Machine-learning estimates, not calculations

ML-estimated r2SCAN+rVV10 predicts that P63/mmc PtSn(10-10)/I4/mcm W2B(211) has an ideal work of separation of 2.66 J/m^2. ML-estimated r2SCAN+rVV10 gives Fm-3m Cu(111)/F-43m ScNiSb(110) (remark: this method failed a lab check: work of separation) an ideal work of separation of 2.46 J/m^2. ML-estimated r2SCAN+rVV10 gives Fm-3m Pt(100)/P63/mmc Mg(0001) an ideal work of separation of 4.51 J/m^2. ML-estimated r2SCAN+rVV10 predicts that Fm-3m VH2(111)/Fm-3m RbI(100) (remark: this method failed a lab check: work of separation) has an ideal work of separation of 0.24 J/m^2. ML-estimated r2SCAN+rVV10 gives P63/mmc Ta2GaC(0001)/I41/amd WB(001) an ideal work of separation of 5.78 J/m^2. ML-estimated r2SCAN+rVV10 predicts that R-3 Ba2BiSbO6(01-12) on Fm-3m KCl(100) has an ideal work of separation of 0.43 J/m^2. ML-estimated r2SCAN+rVV10 predicts that Pm-3m YMg(100)/Cmcm CaAg(001) has an ideal work of separation of 1.68 J/m^2. ML-estimated r2SCAN+rVV10 predicts that Fm-3m CaS(100)/Fm-3m NaBr(100) has an ideal work of separation of 0.76 J/m^2. ML-estimated r2SCAN+rVV10 gives I4/mcm Co2B(211) on Fd-3m Si(110) (remark: this method failed a lab check: work of separation) an ideal work of separation of 3.72 J/m^2. ML-estimated r2SCAN+rVV10 gives P63/mmc Mg(0001)/Fddd TiGe2(010) an ideal work of separation of 1.45 J/m^2. ML-estimated r2SCAN+rVV10 gives P-6m2 WC(11-20)/R-3m Sr3V2O8(01-12) (remark: this method failed a lab check: work of separation) an ideal work of separation of 1.26 J/m^2. ML-estimated r2SCAN+rVV10 predicts that F-43m InAs(100)/P4/nmm CaHBr(001) has an ideal work of separation of 0.19 J/m^2. ML-estimated r2SCAN+rVV10 gives Zn(0001)/baddeleyite-type HfO2(001) (remark: this method failed a lab check: a work of adhesion's change between two substrates) an ideal work of separation of 0.76 J/m^2. ML-estimated r2SCAN+rVV10 gives Fd-3m YPt2(111)/F-43m InSb(111)B (remark: this method failed a lab check: work of separation) an ideal work of separation of 2.36 J/m^2. ML-estimated r2SCAN+rVV10 predicts that Mo(110)/Ti-terminated Ti2GaC(0001) (remark: this method has passed no lab check, and failed one on pairs that react) has an ideal work of separation of 5 J/m^2. ML-estimated r2SCAN+rVV10 gives Pm-3m ScPt(111)/Fm-3m Ca(100) an ideal work of separation of 2.44 J/m^2. ML-estimated r2SCAN+rVV10 gives P3121 GeO2(10-10)/Pbca HfO2(011) an ideal work of separation of 2.87 J/m^2. ML-estimated r2SCAN+rVV10 gives Fddd TiGe2(010)/Pm-3m YPt3(111) an ideal work of separation of 2.97 J/m^2. ML-estimated r2SCAN+rVV10 predicts that Fm-3m LiBr(110)/P-43m Cu3VSe4(110) has an ideal work of separation of 0.6 J/m^2. ML-estimated r2SCAN+rVV10 predicts that Fm-3m Pt(100)/Im-3m W(110) has an ideal work of separation of 5.89 J/m^2. ML-estimated r2SCAN+rVV10 gives R-3m NaScO2(0001) on F-43m GaP(100) an ideal work of separation of 0.75 J/m^2. ML-estimated r2SCAN+rVV10 gives P4/nmm NdOCl(001)/Fm-3m GeTe(100) an ideal work of separation of 0.44 J/m^2. ML-estimated r2SCAN+rVV10 gives P4/mmm BaNb4O6(001)/Pnma BiCuS2(001) (remark: this method failed a lab check: work of separation) an ideal work of separation of 0.95 J/m^2. ML-estimated r2SCAN+rVV10 predicts that Fm-3m Co2MnAl(100)/Im-3m Li(100) has an ideal work of separation of 2.31 J/m^2.